ML-r2SCAN+rVV10 on a learned potential's paths predicts that Zn vacancy (V_Zn) diffusion in potassium sodium zinc phosphide KNaZn2P2 in P-3m1, #164 (ion charge: 2, path: the easiest) has a migration barrier of 1.22 eV. ML-r2SCAN on a learned potential's paths predicts that O migration by the vacancy mechanism in FeYO3 in Pna21 (charge: -2, path: the easiest) has a migration barrier of 0.66 eV. ML-r2SCAN on a learned potential's paths predicts that Sc interstitial migration in yttrium scandium niobium germanide YScNb2Ge2 in P4mm, #99 (path: the easiest) has a migration barrier of 0.66 eV. ML-HSE06 on a learned potential's paths predicts that Tl vacancy (V_Tl) diffusion in sodium thallium silver telluride NaTlAg2Te2 in P-3m1, #164 (ion charge: 2, path: the easiest) has a migration barrier of 0.78 eV. ML-r2SCAN on a learned potential's paths predicts that Mg vacancy (V_Mg) diffusion in magnesium gallium cobalt germanide Mg8Ga3Co12Ge17 in P-3m1, #164 (path: the easiest) has a migration barrier of 1.27 eV. ML-HSE06 on a learned potential's paths gives Cs vacancy (V_Cs) diffusion in Cs2Ga(NO)Cl5·2H2O in P2_1/c, #14 (ion charge: 1, path: the easiest) a migration barrier of 0.43 eV. ML-r2SCAN on a learned potential's paths predicts that Zn interstitial migration in Zn4Te3S in P-43m, #215 (ion charge: 2, path: the easiest) has a migration barrier of 0.47 eV. ML-HSE06 on a learned potential's paths gives C vacancy (V_C) diffusion in C10H20O3S2 in P-1, #2 (ion charge: 2, path: the easiest) a migration barrier of 1.10 eV. ML-r2SCAN on a learned potential's paths gives Zr migration by the vacancy mechanism in Zr3SeCu2 in P4mm (path: the easiest) a migration barrier of 1.10 eV. ML-r2SCAN+rVV10 on a learned potential's paths predicts that Te migration by the interstitial mechanism in CaY2Te4 in P2/m (path: the easiest) has a migration barrier of 0.47 eV. ML-r2SCAN on a learned potential's paths gives Cd vacancy (V_Cd) diffusion in CdTa(PO4)2 in Cc, #9 (ion charge: 2, path: the easiest) a migration barrier of 1.30 eV. ML-r2SCAN on a learned potential's paths predicts that Sc migration by the vacancy mechanism in ScGaN2 in Pmc21 (charge: 3, path: the easiest) has a migration barrier of 1.52 eV. ML-HSE06 on a learned potential's paths gives Sn vacancy (V_Sn) diffusion in Mo-Sn compound MoSn2 in P6_222, #180 (path: the easiest) a migration barrier of 0.56 eV. ML-HSE06 on a learned potential's paths gives Ni migration by the vacancy mechanism in NiSiO3 in P-1 (charge: 2, path: the easiest) a migration barrier of 1.33 eV. ML-HSE06 on a learned potential's paths gives Na interstitial migration in sodium tantalum niobium telluride Na2TaNbTe4 in P-6m2, #187 (ion charge: 1, path: the easiest) a migration barrier of 0.25 eV. ML-HSE06 on a learned potential's paths gives O vacancy (V_O) diffusion in Mg2FeAsO6 in R3, #146 (ion charge: -2, path: the easiest) a migration barrier of 1.25 eV. ML-r2SCAN on a learned potential's paths gives Co vacancy (V_Co) diffusion in Ba-Nb-Co-Pt compound Ba3Nb3Co9Pt2 in I4/mmm, #139 (path: the easiest) a migration barrier of 1.41 eV. ML-r2SCAN on a learned potential's paths predicts that Cu vacancy (V_Cu) diffusion in CuAsP3O11 in P1, #1 (ion charge: 2, path: the easiest) has a migration barrier of 1.55 eV. ML-HSE06 on a learned potential's paths gives Ca vacancy (V_Ca) diffusion in calcium aluminum silicon nitride (CaAlSiN3) in P2_1, #4 (ion charge: 2, path: the easiest) a migration barrier of 1.43 eV. ML-HSE06 on a learned potential's paths predicts that H migration by the vacancy mechanism in Sc4O4(OH)2Se in P63/m (charge: 3, path: the easiest) has a migration barrier of 0.76 eV. ML-HSE06 on a learned potential's paths predicts that Sc interstitial migration in scandium indium sulfide ScInS2 in R-3m, #166 (ion charge: 2, path: the easiest) has a migration barrier of 1.30 eV. ML-HSE06 on a learned potential's paths gives O vacancy (V_O) diffusion in gold indium oxide AuInO3 in I2_13, #199 (ion charge: -2, path: the easiest) a migration barrier of 1.08 eV. ML-HSE06 on a learned potential's paths gives Sb migration by the vacancy mechanism in K2SrCdBiSb in Pmc21 (charge: -3, path: the easiest) a migration barrier of 1.28 eV. ML-r2SCAN on a learned potential's paths gives Sm vacancy (V_Sm) diffusion in samarium osmium antimonide SmOs4Sb12 in Im-3, #204 (path: the easiest) a migration barrier of 3.57 eV. ML-HSE06 on a learned potential's paths predicts that S migration by the vacancy mechanism in SnS2 in C2/c (charge: -2, path: the easiest) has a migration barrier of 0.82 eV. ML-r2SCAN on a learned potential's paths predicts that Mg migration by the vacancy mechanism in Li2Mg2O3 in R-3m (charge: 3, path: the easiest) has a migration barrier of 1.52 eV. ML-r2SCAN on a learned potential's paths gives K vacancy (V_K) diffusion in potassium aluminum selenide KAlSe2 in I-42d, #122 (ion charge: 1, path: the easiest) a migration barrier of 0.36 eV. ML-HSE06 on a learned potential's paths gives O migration by the vacancy mechanism in ScNbO3 in Pmmn (charge: -2, path: the easiest) a migration barrier of 1.33 eV. ML-HSE06 on a learned potential's paths gives O migration by the vacancy mechanism in BiNbO4 in Imm2 (charge: -2, path: the easiest) a migration barrier of 0.46 eV. ML-r2SCAN on a learned potential's paths gives C interstitial migration in cerium monocarbide (CeC) in Fm-3m, #225 (path: the easiest) a migration barrier of 0.81 eV. ML-HSE06 on a learned potential's paths predicts that La migration by the interstitial mechanism in La5Sb2O12 in C2/m (charge: 3, path: the easiest) has a migration barrier of 2.13 eV. ML-HSE06 on a learned potential's paths gives Ca vacancy (V_Ca) diffusion in calcium titanium trioxide (CaTiO3) in Pnma, #62 (ion charge: 2, path: the easiest) a migration barrier of 2.87 eV.